Estimates for ideal, clean interfaces

formula, theory, remark, work of separation W_sep [J/m^2]
Pm-3m NdCd(110) on R-3m B13C2(0001), estimated r2SCAN+rVV10, -, 3.04
TiN(001)/RuO2(100) (rutile type), estimated r2SCAN+rVV10, "this method has passed no lab check, and failed one on pairs that react", 2.57
cubic LaSe(100) on a CuAu-type NbIr(110) substrate, estimated r2SCAN+rVV10, -, 2.31
tetragonal TiGa3(001) on an orthorhombic perovskite YScO3(100) substrate, estimated r2SCAN+rVV10, this method failed a lab check: work of separation, 1.62
cubic perovskite RbCaF3(100) on a trigonal Te(10-10) substrate, estimated r2SCAN+rVV10, -, 0.25
orthorhombic TiGe2(001) on a cubic RuAl(100) substrate, estimated r2SCAN+rVV10, -, 5.15
hexagonal AuSn(10-11) on a tetragonal CoGa3(001) substrate, estimated r2SCAN+rVV10, -, 2.12
cubic NbC(100) on an orthorhombic Pd3S(110) substrate, estimated r2SCAN+rVV10, -, 2.18
R-3m LiPb(10-11) on P63/mmc Os(0001), estimated r2SCAN+rVV10, -, 2.42
tetragonal SrGa4(103) on a cubic antiperovskite Na3OCl(110) substrate, estimated r2SCAN+rVV10, this method failed a lab check: work of separation, 0.74
C49 ZrSi2(001) on an antifluorite Na2O(110) substrate, estimated r2SCAN+rVV10, this method failed a lab check: work of separation, 1.32
K(110)/Ti-terminated CaTiO3(010) (orthorhombic perovskite type), estimated r2SCAN+rVV10, this method failed a lab check: a work of adhesion's change between two substrates, 0.99